Surrogate-model predictions

monoclinic HfO2, As on Hf's site next to Sc on Hf's site | estimated HSE06 | binding energy for As_Hf(+1) + Sc_Hf(-1) → As_Hf–Sc_Hf(0): 0.37 eV
4H-SiC (space group P63mc), Al_Si substitutional defect next to a single Al atom replacing Si | surrogate HSE06 (remark: shallow levels aren't counted) | -1/-2 level relative to the VBM: 0.83 eV